Surrogate-model predictions

Formula; Functional; Remark; Work of separation [J/m²]
Cu2CdGeTe4 (001)/cubic SrZrO3 (110) interface; ML-estimated r²SCAN+rVV10; -; 0.7
P4/mmm TiAl(001) on P-3m1 Ce2N2Se(01-11); ML-estimated r²SCAN+rVV10; this method failed a lab check: work of separation; 2.9
ThTe (110)/Zr3Ge (100) interface; ML-estimated r²SCAN+rVV10; -; 2.4
PdHg (101)/TiSe (10-10) interface; ML-estimated r²SCAN+rVV10; -; 1.1